crystal & space group & method & CIELAB lightness L* \\
\hline
tetragonal As2 Ir2 Sr1 & I4/mmm & ML-r²SCAN & 69.7 \\
monoclinic Co1 P1 S1 Se3 Y6 & C2/m & ML-r²SCAN & 60.1 \\
tetragonal Ag6 Ca1 Ga10 La1 Pt1 & P4/nmm & ML-r²SCAN & 85.1 \\
monoclinic Ge2 Si1 Sr2 & C2/c & ML-r²SCAN & 71.3 \\
rhombohedral Mn4 Sc3 Se1 & R3̄m & ML-r²SCAN & 72.1 \\
Y6PtTe3Se2 & C2/m & ML-r2SCAN+rVV10 & 56.9 \\
tetragonal As1 Y1 Zr1 & I4/mmm & ML-r²SCAN & 71.5 \\
Ti2Mn3Nb3B3Pt19 & C2/m & ML-r²SCAN & 80.7 \\
orthorhombic Ca2 Zn7 & Cmcm & ML-r²SCAN & 84.5 \\
rhombohedral F2 Mn1 Se1 & R3̄m & ML-r2SCAN+U+rVV10 & 74.6 \\
tetragonal As3 Cu4 Ni2 Pd1 & P4̄m2 & ML-r²SCAN & 77.3 \\
tetragonal In1 Sb1 Sc2 & I4̄2d & ML-r2SCAN+rVV10 & 73.8 \\
tetragonal Al2 Au1 Pt1 Sr1 & P4/nmm & ML-r²SCAN & 86.4 \\
tetragonal Cu2 Sc7 Te2 & P4₂/mnm & ML-r²SCAN & 71.1 \\
orthorhombic Ag2 Au1 Bi1 Mg1 & Imm2 & ML-r²SCAN & 82.2 \\
hexagonal Ca1 La5 Pd3 & P6₃/mcm & ML-r²SCAN & 80.4 \\